Rough figures, taken from calculations and perturbed at random

monoclinic HfO2, nearest-neighbor pair of a copper interstitial and an In_Hf substitution by approximate HSE06 (remark: the host may rearrange around In_Hf–Cu_i(-2)) -> 0/-2 ionization level above the VBM 5.16 eV
Hf0.5Zr0.5O2 in hafnia's polar orthorhombic form, with Hf and Zr in alternate (001) planes, Si_Hf-V_Hf complex by approximate HSE06 (remark: the host may rearrange around Si_Hf–v_Hf(0); v_Hf(0) can rearrange into a lower defect; the host may rearrange around v_Hf(0); v_Hf can rearrange into a lower defect) -> binding energy with pair and constituents neutral 1.17 eV
MgO [Fm-3m], F_O–V_O pair [+3], rock-salt by approximate r2SCAN (remark: The guest and the vacancy have formal charges of one sign, so they may repel, and be kept together only by the definition) -> energy barrier for diffusion (excluding formation) (in all three dimensions) 1.63 eV
bixbyite Y2O3, nearest-neighbor pair of the O vacancy and Si substituting for Y by approximate HSE06 -> CBM-referenced depth of ε(+1/-1) 0.8 eV
rhombohedral LaAlO3 [R-3c], V_O vacancy by approximate HSE06 -> +2/+1 level relative to the VBM 3.35 eV
wurtzite GaN, As_N-C_N pair by approximate HSE06 -> thermodynamic charge transition level (+2/+1) from the valence band 0.15 eV
4H-SiC, Be_Si substitutional defect in the first coordination shell of substitutional Cl on the C site by approximate HSE06 -> 0/-1 ionization level above the VBM 3.05 eV
monoclinic Ga2O3, Si on the Ga sublattice adjacent to a single O interstitial by approximate HSE06 -> pair binding energy at total charge +1 -0.28 eV
quartz (SiO2) [P3221], C_O-Sn_Si complex by approximate HSE06 (remark: C_O–Sn_Si(+2) may not be converged; the host may rearrange around C_O–Sn_Si(+2)) -> transition level above valence band (+2/0) 3.18 eV
wurtzite AlN, N_i interstitial beside an extra, interstitial N atom by approximate HSE06 -> reaction energy gain for N_i(0) + N_i(+1) → N_i–N_i(+1) 2.22 eV
crystalline InGaZnO4, with Ga and Zn ordered in rows, complex of gallium replacing a zinc atom and an O_i interstitial by approximate HSE06 -> binding energy in the neutral charge state -0.06 eV
ZnO, Ni_Zn–V_Zn complex in the -2 charge state, wurtzite, unpaired electrons: 2 by approximate HSE06 -> diffusion barrier (within the (0 0 1) plane) 0.63 eV
α-Al2O3, V_O-V_O pair by approximate HSE06 -> 0/-1 charge-state transition energy above the VBM 7.23 eV
zinc-blende CdTe, complex of Cl replacing a Te atom and P on the Te site by approximate HSE06 -> pair binding energy at total charge 0 0.44 eV
In0.5Ga0.5As, with In and Ga in alternate (001) planes (the real alloy is mostly random), Zn atom occupying a Ga site beside C replacing an As atom by approximate HSE06 -> binding energy, neutral complex from neutral partners -0.05 eV
hafnon, HfSiO4, nearest-neighbor pair of a vacant oxygen site and a missing hafnium atom by approximate HSE06 (remark: the host may rearrange around v_Hf–v_O(+2)) -> transition level above valence band (+2/0) 0.69 eV
Al, Au_Al-V_Al pair, fcc by approximate r2SCAN -> migration barrier (in all three dimensions) 0.11 eV
zinc-blende InP [F-43m], empty P lattice site paired with Zn at a site normally held by In at nearest-neighbour distance by approximate HSE06 -> energy of the +2/0 transition above the valence band top 0.46 eV
Mo, C in interstitial configuration, bcc by approximate r2SCAN -> rate-limiting migration barrier (in all three dimensions) 0.99 eV
alpha-BeO, nearest-neighbour pair of substitutional Li on the Be site and a single Li atom replacing Be by approximate HSE06 -> transition level above valence band (0/-1) 1.31 eV
silicon, Ag_Si-H_i pair by approximate HSE06 -> ε(0/-1) above the valence band maximum 0.79 eV
ZnTe [F-43m], In hopping via vacancies, zinc-blende, on Zn's site, paired with a vacancy of Zn, charge -1 by approximate r2SCAN -> rate-limiting migration barrier (in all three dimensions) 1.61 eV
zinc-blende GaAs, complex of As on the Ga site and an extra, interstitial H atom by approximate HSE06 -> neutral complex dissociation energy 1.55 eV
YF3 [Pnma], migration of interstitial argon, orthorhombic, charge 0 by approximate HSE06 (remark: In r2SCAN another form that isn't compact lies up to 0.2 eV below the one that the barrier counts from) -> kinetic barrier to long-range diffusion (along [0 1 0]) 0.51 eV
bulk 2H-MoS2, 1NN complex of a single Ta atom replacing Mo with a single N atom replacing S by approximate HSE06 -> 0/-1 thermodynamic level (from VBM) -0.17 eV
A-type La2O3, complex of silicon on the lanthanum site and a vacancy on the lanthanum site by approximate HSE06 (remark: the host may rearrange around Si_La–v_La(+1); Si_La–v_La can rearrange into a lower defect; the host may rearrange around v_La(0)) -> binding energy of the +1 complex 0.21 eV
bixbyite In2O3, interstitial H beside substitutional W on the In sublattice by approximate HSE06 -> energy of the +4/+3 transition below the conduction band bottom 0.38 eV